Machine-learning estimates (not first-principles results):

LaZn/InGaAs₂(001)
functional: ML-r²SCAN with HSE06 band edges
remark: this method failed a lab check
n-SBH: -0.41 eV

palladium diantimonide/diamond(100)
functional: ML-r²SCAN with HSE06 band edges
remark: this method failed a lab check
n-SBH: 4.39 eV

LaSn3 on AlN(0001)
functional: ML-r²SCAN with HSE06 band edges
remark: this method failed a lab check
n-SBH: 2.33 eV

ZrIr3 on H-terminated diamond(001)
functional: ML-r²SCAN with HSE06 band edges
remark: this method failed a lab check
n-SBH: 4.40 eV

gadolinium/O-terminated diamond(110)
functional: ML-r²SCAN with HSE06 band edges
remark: this method failed a lab check; 4f levels left out
n-SBH: 3.45 eV

gallium/O-terminated diamond(110)
functional: ML-r²SCAN with HSE06 band edges
remark: this method failed a lab check
n-SBH: 3.90 eV

HfAl3 on O-terminated diamond(110)
functional: ML-r²SCAN with HSE06 band edges
remark: this method failed a lab check
n-SBH: 2.99 eV

NbIr₃/gallium nitride (10-10)
functional: ML-r²SCAN with HSE06 band edges
remark: this method failed a lab check
n-SBH: 1.16 eV

LaPd₅/gallium nitride (0001)
functional: ML-r²SCAN with HSE06 band edges
remark: this method failed a lab check
n-SBH: 0.97 eV

VNi₃/silicon(100), with Be segregation
functional: ML-r²SCAN with HSE06 band edges
remark: this method failed a lab check
n-SBH: 0.58 eV

TiPdGe/aluminum nitride (000-1)
functional: ML-r²SCAN with HSE06 band edges
remark: this method failed a lab check
n-SBH: 1.68 eV

Mo₃Ge/4H-SiC(000-1)
functional: ML-r²SCAN with HSE06 band edges
remark: this method failed a lab check
n-SBH: 1.45 eV